crystal; theory; remark; result
TaB(111) (CrB type)–Be(0001) interface; ML-r²SCAN+rVV10; this method failed a lab check; interface separation energy 3.79 J m⁻²
Bi2O3(−101) (bismite type)–Al(111) interface; ML-r²SCAN+rVV10 with HSE06 band edges; -; n-type barrier height 1.08 eV